Properties predicted by machine learning for real and hypothetical materials.

- orthorhombic Mg3CdHgTe5 (space group #41): ML-r²SCAN+rVV10 mean electron effective mass 0.170 m_e
- HfPd (space group Cmcm), (130) surface: ML-r²SCAN work function 4.03 eV
- Pm-3m CsBr(110) on Immm LiC(011): ML-r²SCAN+rVV10 with HSE06 band edges valence offset (film less substrate) -0.08 eV
- amorphous As50Y27Ta23 oxide: ML-HSE06 (remark: a learned potential made the glass) estimated gap with tail states 4.81 eV